C₁₅H₁₇IO₃ [#2] by ML-r²SCAN+rVV10 => mean electron mass 7.6 electron masses
TaV5O12 [Pbcm] by ML-r²SCAN+U => mean electron mass 4.2 electron masses
Ba₃In₂N₄ [#15] by ML-r2SCAN => mean electron mass 0.28 electron masses
Sc₃H₆C₃NO [#2] by ML-r²SCAN+rVV10 => mean electron mass 2.44 electron masses
Zr(SeO3)2 [P21/c] by ML-r2SCAN => mean electron mass 1.23 electron masses
LaBi3O6 [C2] by ML-r2SCAN => mean electron mass 0.76 electron masses
Tl₂ThBr₅Cl [#107] by ML-r²SCAN+rVV10 => mean electron mass 3.5 electron masses
InU₃O₁₀ [#2] by ML-r²SCAN+U => mean electron mass 15.5 electron masses
ordered In₀.₅Ga₂.₅TeSe [#8] by ML-r2SCAN => mean electron mass 0.155 electron masses
TbGeO₃Cl [#12] by ML-r2SCAN => mean electron mass 0.52 electron masses
Dy6AlGaO12 [I-4m2] by ML-HSE06 with spin-orbit coupling where it matters, over all directions => mean electron mass 0.49 electron masses
ordered BaTe₀.₇₅S₀.₂₅ [#166] by ML-r²SCAN+rVV10 => mean electron mass 0.42 electron masses
RaNi2(AsO4)2 [R-3] by ML-r²SCAN+U => mean electron mass 0.42 electron masses
CuCo₄O₅ [#2] by ML-r²SCAN+U => mean electron mass 4.3 electron masses
LiTl₂AsF₆ [#225] by ML-r2SCAN => mean electron mass 0.79 electron masses
C₃H₇O₈Yb [#13] by ML-r²SCAN+rVV10 => mean electron mass 46 electron masses
FrK₄Br₅ [#71] by ML-r²SCAN+rVV10 => mean electron mass 0.38 electron masses
B₃Br₂O₃F [#148] by ML-r2SCAN => mean electron mass 1.19 electron masses
CdSbSe₂Cl [#2] by ML-r²SCAN+rVV10 => mean electron mass 0.46 electron masses
NaCd2AlSe4 [I-42m] by ML-r²SCAN+rVV10 => mean electron mass 0.182 electron masses
CsTlSiS₃ [#12] by ML-r²SCAN+rVV10 => mean electron mass 1.08 electron masses
CaSb₂F₁₂ [#2] by ML-r²SCAN+rVV10 => mean electron mass 0.88 electron masses
Rb3PdTe2As2 [C2] by ML-r²SCAN+rVV10 => mean electron mass 0.84 electron masses
AlCrTaO₆ [#102] by ML-r²SCAN+U+rVV10 => mean electron mass 5.1 electron masses
Mg₃In₂PbO₈ [#10], carriers: electrons by ML-HSE06 with spin-orbit coupling where it matters, over all directions => mean electron mass 0.34 electron masses
CsCdP [#187] by ML-r²SCAN+rVV10 => mean electron mass 0.137 electron masses
CaMg₂O₄ [#12] by ML-r²SCAN+U => mean electron mass 0.97 electron masses
β-NaTiO(PO₄) by ML-r2SCAN => mean electron mass 9.1 electron masses
Mn6O5F7 [P1] by ML-r²SCAN+U => mean electron mass 3.2 electron masses
C₁₂H₁₀TlN₃O₅ [#5] by ML-r²SCAN+rVV10 => mean electron mass 5.3 electron masses
K₅H₃Br₂ [#12] by ML-r²SCAN+rVV10 => mean electron mass 0.76 electron masses
Cs₂Pb₂Ti₂O₇ [#164] by ML-r2SCAN => mean electron mass 0.93 electron masses